# Machine-learning estimates (not first-principles results)

Sr5Si3/AlGaN2(0001) Schottky junction by ML-r2SCAN with HSE06 band edges (remark: this method failed a lab check) => electron barrier 0.85 eV
ZrRu/GaSb(001) Schottky junction by ML-r2SCAN with HSE06 band edges (remark: this method failed a lab check) => electron barrier 0.33 eV
Sc5Si3/Si(001) Schottky junction, with segregated Li by ML-r2SCAN with HSE06 band edges (remark: this method failed a lab check) => electron barrier 0.14 eV
ScRh/ZnTe(001) Schottky junction by ML-r2SCAN with HSE06 band edges (remark: this method failed a lab check) => electron barrier 1.04 eV
Pb/ZnO(0001) Schottky junction by ML-r2SCAN with HSE06 band edges (remark: this method failed a lab check) => electron barrier -0.36 eV
NiSi/AlSb(001) Schottky junction by ML-r2SCAN with HSE06 band edges (remark: this method failed a lab check) => electron barrier 0.93 eV
TaS2/InP(001) Schottky junction by ML-r2SCAN with HSE06 band edges (remark: this method failed a lab check) => electron barrier 0.36 eV
PdIn/AlN(10-10) Schottky junction by ML-r2SCAN with HSE06 band edges (remark: this method failed a lab check) => electron barrier 3.12 eV
Ta3B4/ZnO(0001) Schottky junction by ML-r2SCAN with HSE06 band edges (remark: this method failed a lab check) => electron barrier -0.56 eV
Sc3CoC4/InAlP2(110) Schottky junction by ML-r2SCAN with HSE06 band edges (remark: this method failed a lab check) => electron barrier 0.87 eV
La3In/AlN(000-1) Schottky junction by ML-r2SCAN with HSE06 band edges (remark: this method failed a lab check) => electron barrier 2.32 eV
Hf2Au on BeTe(001) by ML-r2SCAN with HSE06 band edges (remark: this method failed a lab check) => electron barrier 1.63 eV
BeCu/InGaAs2(001) Schottky junction by ML-r2SCAN with HSE06 band edges (remark: this method failed a lab check) => electron barrier -0.05 eV
ScGa/ZnSe(110) Schottky junction by ML-r2SCAN with HSE06 band edges (remark: this method failed a lab check) => electron barrier 0.41 eV
SrVO3/c-BN(001) Schottky junction by ML-r2SCAN with HSE06 band edges (remark: this method failed a lab check) => electron barrier 4.17 eV
VRh3/4H-SiC(0001) Schottky junction by ML-r2SCAN with HSE06 band edges (remark: this method failed a lab check) => electron barrier 1.77 eV
Nb3Ir/diamond(001) Schottky junction by ML-r2SCAN with HSE06 band edges (remark: this method failed a lab check) => electron barrier 3.95 eV
TaSn2/3C-SiC(001) Schottky junction by ML-r2SCAN with HSE06 band edges (remark: this method failed a lab check) => electron barrier 0.45 eV
ScIn3 on AlN(10-10) by ML-r2SCAN with HSE06 band edges (remark: this method failed a lab check) => electron barrier 2.20 eV
NbB/β-Ga2O3(-201) Schottky junction by ML-r2SCAN with HSE06 band edges (remark: this method failed a lab check) => electron barrier -0.07 eV
Zr5Te4/Si(001) Schottky junction by ML-r2SCAN with HSE06 band edges (remark: this method failed a lab check) => electron barrier 0.36 eV
CaGe2/diamond(001) Schottky junction by ML-r2SCAN with HSE06 band edges (remark: this method failed a lab check) => electron barrier 4.49 eV
TiB2/GaN(0001) Schottky junction by ML-r2SCAN with HSE06 band edges (remark: this method failed a lab check) => electron barrier 1.43 eV
TaCr2 on GaAs(110) by ML-r2SCAN with HSE06 band edges (remark: this method failed a lab check) => electron barrier 0.52 eV
ZrCu5/BeTe(110) Schottky junction by ML-r2SCAN with HSE06 band edges (remark: this method failed a lab check) => electron barrier 1.62 eV
TaV2/AlAs(001) Schottky junction by ML-r2SCAN with HSE06 band edges (remark: this method failed a lab check) => electron barrier 0.89 eV
HfIr3/GaN(000-1) Schottky junction by ML-r2SCAN with HSE06 band edges (remark: this method failed a lab check) => electron barrier 1.43 eV
Au3Cu/InAlP2(001) Schottky junction by ML-r2SCAN with HSE06 band edges (remark: this method failed a lab check) => electron barrier 1.29 eV
Sc5Si3/N-terminated diamond(111) Schottky junction by ML-r2SCAN with HSE06 band edges (remark: this method failed a lab check) => electron barrier 1.32 eV
PdPb2/AlN(000-1) Schottky junction by ML-r2SCAN with HSE06 band edges (remark: this method failed a lab check) => electron barrier 3.75 eV
FeNi3/Ge(001) Schottky junction by ML-r2SCAN with HSE06 band edges (remark: this method failed a lab check) => electron barrier 0.57 eV
HfSn/BAs(110) Schottky junction by ML-r2SCAN with HSE06 band edges (remark: this method failed a lab check) => electron barrier 1.35 eV